Estimates for ideal, clean interfaces

At the ML-predicted r2SCAN+rVV10 level, Cmc21 BaZnF4(010) on Fddd Sc2S3(001) shows an interfacial work of separation of 0.8 J/m².
At the ML-predicted r2SCAN+rVV10 level, the monoclinic Nb2Se(001)/orthorhombic W2C(111) interface shows an interfacial work of separation of 2.6 J/m².